Estimates from a network trained on simulations for real and hypothetical materials (not calculations):

formula, symmetry, system, theory, remark, charge-state transition level (0/+1) referenced to the VBM [eV]
As2 O7 Ti1, "C2/c, no. 15", Liᵢ, ML-r2SCAN with HSE06 band edges, further charges may be stable, 3.92
Be1 Cd1 Se2, "Pna2₁, no. 33", Cr_Cd, ML-r2SCAN with HSE06 band edges, further charges may be stable, 0.72
N5 Sc1 W2, "Cmcm, no. 63", C_N, ML-DD-RSH-CAM, further charges may be stable, 0.71
As5 Be2 Fe1 P1, "P2₁2₁2₁, no. 19", Pᵢ, ML-HSE06, further charges may be stable, 0.59